Machine-learning estimates, not calculations

formula	symmetry	system	method	remark	result
BAs	F-43m	vacancy-mediated Nb diffusion, zinc-blende, on B's site, paired with a vacancy of B, charge 0	surrogate r2SCAN	-	diffusion barrier 3.82 eV
bulk 2H-MoS2	-	vacancy left by a missing S atom next to a single Cl interstitial	surrogate HSE06	-	complex binding energy for total charge -1 2.05 eV
InP	F-43m	vanadium migration by the interstitial mechanism, zinc-blende, charge +2	surrogate DFT-r2SCAN	-	migration barrier 1.36 eV
Si2N2O	Cmc21	chlorine on the oxygen site paired with a Zr_Si substitution	ML-HSE06	-	defect-pair binding energy for Cl_O(+1) + Zr_Si(0) → Cl_O–Zr_Si(+1) 0.58 eV
zinc-blende SiGe	F-43m	F substituting for Si paired with Mg at a Si site, an ordered alloy	ML-HSE06	shallow levels aren't counted	thermodynamic charge transition level (+1/0) from the valence band 0.48 eV
4H-SiC	-	Mg substituting for Si in the first coordination shell of substitutional In on the C site	estimated HSE06	-	binding energy of the complex formed via In_C(0) + Mg_Si(-2) → In_C–Mg_Si(-2) 0.68 eV
monoclinic HfO2	P21/c	Be in place of one Hf atom paired with a Sc_Hf substitution	ML-HSE06	-	E_B (neutral) 1.09 eV
rhombohedral LaAlO3	R-3c	nearest-neighbor pair of an extra, interstitial H atom and substitutional Sc on the Al sublattice	surrogate HSE06	shallow levels aren't counted	thermodynamic charge transition level (+1/-1) from the valence band 4.16 eV
zinc-blende CdTe	-	B_Cd-Cd_i complex	ML-estimated HSE06	-	binding energy (positive if they attract) (Fermi level at the valence band's top) -0.32 eV
β-Si3N4	-	mobile interstitial Al, q = -1	surrogate HSE06	-	migration enthalpy 0.56 eV
wurtzite AlN	-	Ag at an Al site paired with substitutional C on the N sublattice	estimated HSE06	-	fixed-charge binding energy for Ag_Al(+1) + C_N(+4) → Ag_Al–C_N(+5) 4.27 eV
silicon	-	complex of a single Lu atom replacing Si and substitutional Bi on the Si site at nearest-neighbour separation	surrogate HSE06	-	fixed-charge binding energy for Bi_Si(+1) + Lu_Si(+1) → Bi_Si–Lu_Si(+2) 0.28 eV
cubic BN	-	C_i defect adjacent to a single Mg atom replacing B	ML-estimated HSE06	-	binding energy of the neutral pair 3.51 eV
fluorite-type CoSi2	-	Mo_Si–V_Si complex	ML-estimated r2SCAN	-	migration barrier 2.07 eV
anatase TiO2	-	complex of substitutional Sn on the Ti site and substitutional Hf on the Ti site at nearest-neighbour separation	estimated HSE06	-	pair binding energy (Hf_Ti(0) + Sn_Ti(0) → Hf_Ti–Sn_Ti(0)) -0.05 eV
HfZrO4	Pc	C on Zr's site next to Ge on Hf's site, an ordered alloy	ML-predicted HSE06	-	binding energy for C_Zr(0) + Ge_Hf(0) → C_Zr–Ge_Hf(0) 0.78 eV
bixbyite In2O3	-	-3 state of Ga on In moving with a neighbouring V_In	estimated r2SCAN	-	hopping barrier for long-range diffusion 2.09 eV
C	Fd-3m	Cu(i) in charge state -1, diamond-cubic	ML-r2SCAN	-	hopping barrier for long-range diffusion 0.9 eV
wurtzite GaN	-	single O interstitial immediately neighbouring the In-on-Ga substitution	surrogate HSE06	-	binding energy (positive if they attract) (In_Ga(0) + O_i(+1) → In_Ga–O_i(+1)) -0.1 eV
alpha-Al2O3	R-3c	Mn_Al-Mn_i complex	surrogate HSE06	-	binding energy (positive if they attract) (Mn_Al(+1) + Mn_i(+3) → Mn_Al–Mn_i(+4)) -0.69 eV
tungstenite (WS2)	P63/mmc	interstitial H atom directly beside Fe occupying one W site	ML-HSE06	-	binding energy (positive if they attract) (between neutral defects) 0.76 eV
wurtzite ZnO	-	As occupying one O site and Si substituting for Zn on neighbouring sites	ML-HSE06	-	pair binding energy at total charge +1 1.49 eV
baddeleyite (ZrO2)	-	interstitial Li next to interstitial Mn	ML-predicted HSE06	shallow levels aren't counted	ε(+3/+2) above the valence band maximum 2.48 eV
HfSiO4	I41/amd	Al on the Hf site next to a missing Si atom	ML-predicted HSE06	-	neutral binding energy 1.13 eV